Values estimated by a neural network for known or invented materials.

1. triclinic B2 Ba1 S6 Sn1 (P1, no. 1): ML-r²SCAN maximum polar-mode LO frequency ω_LO 757 cm-1